| Compound | Space group | Functional | ħω_p [eV] |
|---|---|---|---|
| Rh12In3Ga | Pnna | ML-r²SCAN | 3.7 |
| Rh₃Ag₃Cu₂Zn₂Ca₆ | Cmcm | ML-r²SCAN | 3.0 |
| Fe₄BP₂ | I4/mcm | ML-r²SCAN | 2.4 |
| Rh₂Ni₈Ga₇In₂ | P2/m | ML-r²SCAN | 4.2 |
| Rh₆MnMo₅ | C2/m | ML-r²SCAN | 4.0 |
| AgNi₅Ge₂ | Pbam | ML-r²SCAN | 2.9 |
| ordered Mo₀.₅W₀.₅Pt₃ | P4/mmm | ML-r²SCAN | 3.9 |
| Fe₅U₈C₁₂ | C2/m | ML-r²SCAN | 1.1 |